Estimated by a model fitted to DFT

zinc blende GaAs, beryllium interstitial complexed with an oxygen-on-arsenic substitution by ML-estimated HSE06 => pairing energy (energy released on pairing) for O_As (q = -1) + Be_i (q = +2) ⇌ (O_As–Be_i) (q = +1) 1.91 eV
wurtzite GaN (P63mc), Nb on Ga's site next to P on N's site by ML-predicted HSE06 => pairing energy (energy released on pairing) for E_F at the VBM -0.02 eV
4H-SiC, manganese interstitial complexed with antisite silicon on the carbon sublattice by estimated HSE06 => pairing energy (energy released on pairing) for neutral pair from neutral constituents 0.38 eV
beta-Ga2O3 (C2/m), In on Ga's site next to Zn on Ga's site by ML-estimated HSE06 => pairing energy (energy released on pairing) for neutral pair from neutral constituents 0.03 eV